Machine-learning estimates, not calculations

When the Fe–N complex (Fe_Sn–N_O) in cassiterite (SnO₂) is calculated with ML-estimated DFT-HSE06, the binding energy for Fe_Sn[0] + N_O[−] → (Fe_Sn-N_O)[−] (energy cost of separating the pair) is 0.12 eV.